At the ML-r²SCAN level, K3Li4P3H2S12 (space group #122) shows a hole mass of 4.1 m_e.